These calculated values have been blurred a little, so none is exact

Compound & Space group & Case & Method & Remark & Result \\
\hline
2H-WS2 & P63/mmc & C on S's site next to O on S's site & approximate HSE & - & binding energy (positive if they attract) (Fermi level at the conduction band's bottom) -0.2 eV \\
diamond (carbon) & - & Si-S pair (Si$_{C}$–S$_{C}$) & approximate HSE & - & transition level above valence band (0/-1) 5.07 eV \\
InGaZnO4 & P2/m & vacancy of In next to interstitial H, an ordered alloy & approximate HSE & - & binding energy (positive if they attract) (v_In(-2) + H_i(+1) → v_In–H_i(-1)) 2.47 eV \\
4H-SiC & P63mc & Mg on Si's site next to interstitial C & approximate HSE & Mg_Si–C_i can rearrange into a lower defect & binding energy (positive if they attract) (Mg_Si(-2) + C_i(0) → Mg_Si–C_i(-2)) 1.03 eV \\
ordered Hf$_{0.5}$Zr$_{0.5}$O$_{2}$ & Pc & Y-Al pair (Y$_{Zr}$–Al$_{Zr}$), alloy with ordered site occupancy & approximate HSE & the host may rearrange around Al_Zr–Y_Zr(+1); the host may rearrange around Al_Zr(+1) & binding energy (positive if they attract) (Al_Zr(+1) + Y_Zr(0) → Al_Zr–Y_Zr(+1)) 1.09 eV \\
monoclinic hafnium oxide & P2$_{1}$/c & Ta-Al pair (Ta$_{Hf}$–Al$_{Hf}$) & approximate HSE & - & transition level above valence band (+1/0) 0.69 eV \\
beryllium oxide & P6$_{3}$mc & As hopping between interstitial positions, wurtzite, q = -1 & approximate r²SCAN & - & migration barrier (in all three dimensions) 1.07 eV \\
quartz-type germanium dioxide & - & Si-Al pair (Si$_{Ge}$–Al$_{Ge}$) & approximate HSE & - & binding energy (positive if they attract) (Al_Ge(0) + Si_Ge(0) → Al_Ge–Si_Ge(0)) -0.13 eV \\
beta-silicon nitride & - & vacancy-C pair (V$_{Si}$–C$_{Si}$) & approximate HSE & C_Si–v_Si(+1) can rearrange into a lower defect; the host may rearrange around C_Si–v_Si(+1); C_Si–v_Si can rearrange into a lower defect & transition level above valence band (+1/0) 0.91 eV \\
beta-gallium oxide & C2/m & Ti-Li pair (Ti$_{Ga}$–Li$_{Ga}$) & approximate HSE & - & transition level above valence band (0/-1) 1.5 eV \\
SrTiO3 & I4/mcm & Sb migration by the interstitial mechanism, tetragonal, charge +5 & approximate r²SCAN & - & migration barrier (in all three dimensions) 3.7 eV \\
θ-Al2O3 & C2/m & Hf on Al's site next to Mg on Al's site & approximate HSE & - & binding energy (positive if they attract) (Fermi level at mid-gap) 0.93 eV \\
wurtzite GaN & P63mc & interstitial H next to interstitial N & approximate HSE & - & transition level above valence band (+1/0) 1.63 eV \\
hexagonal lanthanum oxide & P$\bar{3}$m1 & Hf-Hf pair (Hf$_{La}$–Hf$_{La}$) & approximate HSE & - & binding energy (positive if they attract) (Hf_La(-1) + Hf_La(+1) → Hf_La–Hf_La(0)) 0.76 eV \\
HfSiO4 & I41/amd & Si on Hf's site next to a vacancy of O & approximate HSE & - & transition level below conduction band (+2/0) 3.43 eV \\
rhombohedral LaAlO3 & R-3c & Mg on Al's site next to a vacancy of O & approximate HSE & - & transition level below conduction band (+1/0) 1.3 eV \\
cubic aluminum arsenide & - & Te-O pair (Te$_{As}$–O$_{As}$) & approximate HSE & - & binding energy (positive if they attract) (O_As(+1) + Te_As(+1) → O_As–Te_As(+2)) -0.03 eV \\
diamond cubic silicon & Fd$\bar{3}$m & Si-Zn pair (Si$_{i}$–Zn$_{Si}$) & approximate HSE & Zn_Si–Si_i(0) has rearranged away from the named sites & binding energy (positive if they attract) (between neutral defects) 3.83 eV \\
w-aluminum nitride & - & Hf-B pair (Hf$_{Al}$–B$_{Al}$) & approximate HSE & - & binding energy (positive if they attract) (B_Al(0) + Hf_Al(-1) → B_Al–Hf_Al(-1)) 0.67 eV \\
alpha-quartz SiO2 & P3221 & C on O's site next to C on Si's site & approximate HSE & - & transition level above valence band (+1/0) 3.15 eV \\
zinc-blende CdTe & F-43m & Ag on Cd's site next to Ga on Cd's site & approximate HSE & - & binding energy (positive if they attract) (between neutral defects) 1.58 eV \\
zinc telluride & F$\bar{4}$3m & Cr hopping between interstitial positions, zinc-blende, q = +1, unpaired electrons: 5 & approximate HSE & - & migration barrier (in all three dimensions) 0.21 eV \\
zinc blende ZnSe & F$\bar{4}$3m & Cl-Al pair (Cl$_{Se}$–Al$_{Zn}$) & approximate HSE & - & binding energy (positive if they attract) (Fermi level at the valence band's top) -0.73 eV \\
monoclinic zirconia & P2$_{1}$/c & Sr-F pair (Sr$_{Zr}$–F$_{O}$) & approximate HSE & the host may rearrange around F_O–Sr_Zr(+1) & transition level above valence band (+1/-1) 1.2 eV \\